Crystal; Space group; Functional; Estimated E_gap [eV]
NaReN2; P-6m2; ML-r2SCAN meta-GGA; 0.08
tetragonal ZrTi₂Co; P4/mmm; ML-r2SCAN meta-GGA; 0.00
tetragonal CsIn₂GaAs₂Se₂; P4̄m2; ML-r2SCAN+rVV10; 0.88
monoclinic Ba₅La₂SnSb₇; C2/m; ML-r2SCAN+rVV10; 0.00